Rough figures, taken from calculations and perturbed at random.

[approximate HSE] The association energy (isolated defects minus complex) for p-type limit, E_F = E_v for a complex of substitutional Mg on the Ga site and substitutional Mg on the Ga site in GaN is 0.23 eV.
Within approximate HSE, the metastable double donor level (+2/+1) below E_c for a complex of substitutional B on the Al site and substitutional C on the N site in AlN comes to about 3.92 eV.
Going by approximate r²SCAN+rVV10 with HSE06 band edges, the conduction band discontinuity ΔE_c (positive if higher in the film) for Fd-3m Bi2Sn2O7(110) on P-4m2 AlInAs2(100) [zincblende (110)] should be about 0.54 eV.
Note that the approximate HSE migration barrier for 3D diffusion for diffusion of Zn-site Cu via Zn vacancies in zinc-blende SZn (No. 216, -2 charge state, unpaired electrons: 1) is about 1.11 eV.
If approximate r²SCAN is used for the Cu Σ17(410) GB (configuration 2) with interstitial C in position 2, the resulting grain boundary segregation energy per defect is -0.3 eV.
Here the relative energy (Ga site in bulk-like GaN vs. main interface site) for Sc in place of Al or Ga at the interface of AlN on GaN(0001) (2.85×10¹⁴ per cm²) is given by approximate r²SCAN as 0.12 eV.
In approximate PBE0, the association energy (isolated defects minus complex) for S_N^+1 + Zr_Al^+1 ⇌ (S_N–Zr_Al)^+2 associated with a complex of substitutional S on the N site and substitutional Zr on the Al site in AlN is about -0.8 eV.
In the case of diffusion of Rh-site Sn via Rh vacancies in Rh, the E_f^vac from approximate r²SCAN is 1.75 eV.
What does approximate r²SCAN give for the interfacial segregation energy relative to bulk Si0.5Ge0.5 of an interstitial lithium impurity at the film-substrate interface of Si0.5Ge0.5 on Si(110) (1.19·10¹⁴ at./cm²) (remark: the alloy is an ordered stand-in)? about 0.05 eV.
Turning to the Os impurity in Cu at T = 550 K, the approximate r²SCAN Gibbs free energy of grain boundary segregation amounts to about -0.34 eV.
For a system consisting of diffusion of O-site N via O vacancies in monoclinic HfO2 (No. 14, +1 charge state), the approximate r²SCAN 3D migration energy E_m (upper bound) is about 2.48 eV.
Within the approximate HSE approximation, the association energy (isolated defects minus complex) for neutral pair from neutral constituents for a complex of substitutional Cl on the O site and substitutional La on the Zr site in monoclinic O2Zr takes the value about 5.21 eV.
In this work, the electron barrier height shift for a-Ti0.50Si0.50/Si contact sample 23 with interstitial Sb in the film (site 1, neighbors: 4 Ti, 5 Si) at the approximate r²SCAN (VASP, relaxed) level is -0.06 eV.
Approximate HSE | Ca on Al's site next to a vacancy of Al in wurtzite AlN (P63mc) (remark: Ca_Al–v_Al(+2) can rearrange into a lower defect; the host may rearrange around Ca_Al–v_Al(+2); Ca_Al–v_Al can rearrange into a lower defect; v_Al can rearrange into a lower defect) | association energy (isolated defects minus complex) for p-type limit, E_F = E_v | 2.09 eV
The short answer is that the approximate r²SCAN 3D migration energy E_m (upper bound) for Ag hopping between interstitial positions in α-quartz O2Si (No. 154, +1 charge state) is about 0.8 eV.
For reference, the approximate HSE association energy (isolated defects minus complex) for neutral pair from neutral constituents for a complex of substitutional Na on the Zn site and a Zn self-interstitial in OZn (remark: Na_Zn–Zn_i(+1) has rearranged away from the named sites; a level of Na_Zn may be missing) is about 5.0 eV.
For the unrelaxed W_ad for a crystalline Nb3TiN4 gate electrode on a-HfSiO4, with 7 interfacial O atoms per nm² (remark: a learned potential made the glass), the approximate r²SCAN value is 2.5 J/m2.
If approximate r²SCAN+rVV10 with HSE06 band edges is used for BeP2(110) [C2/c] on Sr2NI(11-20) [R-3m], the resulting conduction band discontinuity ΔE_c (positive if higher in the film) is -0.43 eV.
